Rough figures, taken from calculations and perturbed at random

| Compound | Space group | System | Functional | Ε(+1/0) − E_V [eV] |
|---|---|---|---|---|
| monoclinic HfO2 | P21/c | complex of tin at a hafnium site and a tungsten atom occupying a hafnium site | approximate HSE06 | 3.2 |